Estimated by a model fitted to DFT

- In (110) on a V3Sb (110) substrate: surrogate r²SCAN+rVV10 work of separation (WoS) 3.29 J/m^2
- TmOI (001) on an YOF (0001) substrate: surrogate r²SCAN+rVV10 work of separation (WoS) 0.23 J/m^2
- CaCd2As2 (0001) on a K3P (0001) substrate: surrogate r²SCAN+rVV10 work of separation (WoS) 0.77 J/m^2
- Al (100) on a BaSe (100) substrate: surrogate r²SCAN+rVV10 (remark: this method failed a lab check: work of separation) work of separation (WoS) 0.51 J/m^2
- Y2C (0001) on a TaO2 (110) substrate: surrogate r²SCAN+rVV10 work of separation (WoS) 2.44 J/m^2
- SrS (100) on an AgBr (100) substrate: surrogate r²SCAN+rVV10 work of separation (WoS) 0.97 J/m^2
- MgTa2O6 (100) on a CsBr (110) substrate: surrogate r²SCAN+rVV10 work of separation (WoS) 0.33 J/m^2
- I-4 Ni3P(110) on F-43m DyNiSb(100): surrogate r²SCAN+rVV10 (remark: this method failed a lab check: work of separation) work of separation (WoS) 2.43 J/m^2